Estimates for ideal, clean interfaces

ML-r2SCAN+rVV10 gives I4/mmm Rb2CaH4(001) on P63/mmc BaAgP(10-10) an ideal work of separation (W_sep) of 0.66 J/m^2. ML-r2SCAN+rVV10 gives Im-3m W(110) on I4/m Ga2Te5(100) (remark: this method failed a lab check: work of separation) an ideal work of separation (W_sep) of 2.49 J/m^2. ML-r2SCAN+rVV10 predicts that the Ti (0001)–Li2SiO3 (100) interface (remark: this method failed a lab check: a work of adhesion's change between two substrates) has a separation work of 1 J/m^2. ML-r2SCAN+rVV10 predicts that the AgMg (110)–PdSi (011) interface (remark: this method has passed no lab check, and failed one on pairs that react) has a separation work of 2.25 J/m^2.